* YInCu3S2 [R-3m]: ML-r2SCAN small-sphere absorption in water over the 700–1350 nm range 8.31 μm²/μm³
* Ca3Ge6In5 [Immm]: ML-r2SCAN small-sphere absorption in water over the 700–1350 nm range 3.65 μm²/μm³
* Al4NbTa [C2/m]: ML-r2SCAN small-sphere absorption in water over the 700–1350 nm range 4.51 μm²/μm³
* Al4Ag3Ba2Ge [P-4m2]: ML-r2SCAN small-sphere absorption in water over the 700–1350 nm range 5.91 μm²/μm³
* Sm5La4Ag [I4/m]: ML-r²SCAN+rVV10 small-sphere absorption in water over the 700–1350 nm range 4.10 μm²/μm³
* Ag2InGa3 [R-3m]: ML-r2SCAN small-sphere absorption in water over the 700–1350 nm range 1.66 μm²/μm³
* Pb8Pt7ZnY8 [I2_13]: ML-r2SCAN small-sphere absorption in water over the 700–1350 nm range 4.98 μm²/μm³
* Mg4Ge5Pt5Rh5 [Imm2]: ML-r2SCAN small-sphere absorption in water over the 700–1350 nm range 5.12 μm²/μm³
* SrAs2 [P2_1/m]: ML-r²SCAN+rVV10 small-sphere absorption in water over the 700–1350 nm range 2.66 μm²/μm³
* Ca2Ac2Zn4ReOs [Fm-3m]: ML-r2SCAN small-sphere absorption in water over the 700–1350 nm range 6.77 μm²/μm³
* CuZr4As [P4/mcc]: ML-r2SCAN small-sphere absorption in water over the 700–1350 nm range 4.70 μm²/μm³
* BiPt4Y [F-43m]: ML-r2SCAN small-sphere absorption in water over the 700–1350 nm range 4.44 μm²/μm³
* Sc8As4P3S [P2]: ML-r²SCAN+rVV10 small-sphere absorption in water over the 700–1350 nm range 4.69 μm²/μm³
* In4NbTi5 [P4/mmm]: ML-r2SCAN small-sphere absorption in water over the 700–1350 nm range 4.71 μm²/μm³
* ReFeMgCaO6 [R3]: ML-r²SCAN+U small-sphere absorption in water over the 700–1350 nm range 3.07 μm²/μm³
* Ru6ZnSn [Cmmm]: ML-r2SCAN small-sphere absorption in water over the 700–1350 nm range 2.56 μm²/μm³
* Y6In9NiTe9Ir11 [Pmma]: ML-r2SCAN small-sphere absorption in water over the 700–1350 nm range 4.91 μm²/μm³
* Pd3IrSn2Co5La3 [I-42m]: ML-r2SCAN small-sphere absorption in water over the 700–1350 nm range 4.92 μm²/μm³
* ThOsB4 [Pbam]: ML-r2SCAN small-sphere absorption in water over the 700–1350 nm range 6.45 μm²/μm³
* ZnPtRhY [F-43m]: ML-r2SCAN small-sphere absorption in water over the 700–1350 nm range 5.25 μm²/μm³
* Mg23Y3Nd3 [R3m]: ML-r2SCAN small-sphere absorption in water over the 700–1350 nm range 4.69 μm²/μm³
* V3NiC2 [R3]: ML-r2SCAN small-sphere absorption in water over the 700–1350 nm range 3.74 μm²/μm³
* RuFe3Lu2 [P6_3/mmc]: ML-r2SCAN small-sphere absorption in water over the 700–1350 nm range 4.27 μm²/μm³
* AgPt2Hf [I4/mmm]: ML-r2SCAN small-sphere absorption in water over the 700–1350 nm range 4.11 μm²/μm³